Machine-learning estimates, not calculations

Nb3B4(001) (Immm)/PdSi(111) (Pnma) by surrogate r²SCAN+rVV10 => work of separation per unit area 3.81 J m⁻²
Nb2GaC(0001) (P6_3/mmc)/MoB2(10-14) (R-3m) by surrogate r²SCAN+rVV10 => work of separation per unit area 5.06 J m⁻²